Properties predicted by machine learning for real and hypothetical materials (not calculations).

Crystal  Symmetry  Case  Method  Remark  Result
orthorhombic In3N2Zr7  Cmmm  -  ML-HSE06  -  predicted band gap 0.00 eV
orthorhombic Ga11Hf19Os25  Fmm2  -  ML-r2SCAN  -  predicted band gap 0.00 eV
trigonal AgIn2La3  P-3m1  -  ML-r2SCAN  -  plasma frequency 2.37 eV
tetragonal Hf2NSn2  P4/mmm  (001) face  ML-RPBE  -  adsorption energy of O by RPBE 0.27 eV
hexagonal Zr  P6/mmm  dilute Hf dopant  ML-r2SCAN  -  heat of solution from its element 0.09 eV
GaAl3N4  Cm  Rh on Ga's site  ML-HSE06  further charges may be stable  transition level above valence band (0/-1) 2.90 eV
stack with a mixed oxide of magnesium (75%) and holmium (25%) between amorphous SiO2 and amorphous HfO2  -  -  ML-r2SCAN  a learned potential made the glass; this method failed a lab check; the HfO2 is largely crystalline  threshold shift -0.341 V
BiMnSbS4  P4/mnc  (100) surface, from the bulk band edges  ML-r2SCAN+rVV10  -  ionization potential 5.54 eV
tetragonal FeNiSi2Zr  I-4m2  (100) face  ML-r2SCAN  -  surface energy 2.14 J/m2
monoclinic K2O3Sn2  C2/m  -  ML-LDA  -  bulk modulus 33.6 GPa
a-Al2O3 covered by crystalline AlW  -  -  ML-r2SCAN  a learned potential made the glass; this method failed a lab check  effective work function 3.88 eV
monoclinic GeMoO6S  Cm  -  ML-r2SCAN+U and HSE06  -  electronic permittivity 3.80
MnP2S7 bilayer  -  -  ML-r2SCAN+rVV10  this method failed a lab check  work of separation 0.236 J/m²
O in Al at 900 K  -  -  ML-r2SCAN  -  free energy of segregation to grain boundaries -0.29 eV
tetragonal LaMnO4  I41/amd  -  ML-r2SCAN+U  -  electron effective mass 4.0 m_e
Sr2NBr(0001) [R-3m] covered by TiGe2(001) [Fddd]  -  -  ML-r2SCAN+rVV10 with HSE06 band edges  this method failed a lab check  electron barrier 0.96 eV